- Na2 O4 Si1 in Pbca: ML-HSE formation energy -2.00 eV per atom
- Ca2 F10 Li1 Lu1 Mg1 in P3: ML-r2SCAN+rVV10 formation energy -3.92 eV per atom
- Fe25 Ge1 N11 Pt6 Zn5 in P3m1: ML-r2SCANh formation energy -0.17 eV per atom
- YCuO3 in Pnma: ML-HSE formation energy -2.11 eV per atom
- Ac4 Ca3 Co2 Ge12 O36 in P-1: ML-r2SCAN+U+rVV10 formation energy -2.42 eV per atom
- Mg5 Zr1 in Cccm: ML-r²SCAN formation energy 0.04 eV per atom
- Ge1 Mg1 Si1 Sr1 in Cmcm: ML-r²SCAN formation energy -0.45 eV per atom
- Al1 Cu5 Pt2 in Pbam: ML-r²SCAN formation energy -0.35 eV per atom
- Fe5 In1 Mg1 Nb1 Ti1 in P4mm: ML-r²SCAN formation energy 0.06 eV per atom
- CaErBiTe2S2 in R3c: ML-r2SCANh formation energy -1.52 eV per atom
- In6 La5 Sr1 in Immm: ML-r²SCAN formation energy -0.62 eV per atom
- Ca1 Ge2 Mn1 Ni1 in I-4m2: ML-r²SCAN formation energy -0.51 eV per atom
- Al2 Ca3 Cs2 H14 in I4/mmm: ML-r²SCAN formation energy -0.43 eV per atom
- As1 H1 Sr1 Zn1 in P4/nmm: ML-r²SCAN formation energy -0.81 eV per atom
- Br1 F10 Na1 Ni2 Sn1 in I4mm: ML-r2SCAN+U formation energy -2.20 eV per atom
- TiB5Sn in P4/nmm: ML-r²SCAN formation energy -0.25 eV per atom